According to ML-HSE06 with spin–orbit coupling, the interface of GaSb with In0.8125Ga0.1875As0.75P0.25 (substrate: GaSb(110)) (remark: this method failed a lab check) has a VBM of GaSb relative to In0.8125Ga0.1875As0.75P0.25 of 0.6 eV. According to ML-r2SCAN+rVV10, two-layer AgNb2I (remark: this method failed a lab check) has a work of separation of 0.35 J/m^2. At the ML-r2SCAN with HSE06 band edges level, a Si dopant on a Sb site (SiSb) in monoclinic gallium antimonate (space group P21/c, no. 14) (remark: further charges may be stable) shows an ε(-/0) − Ev of 1.3 eV. At the ML-r2SCAN+U+rVV10 level, monoclinic Cl8K2Mn3 (space group C2/m, no. 12) shows a CBM effective mass of 3 m₀.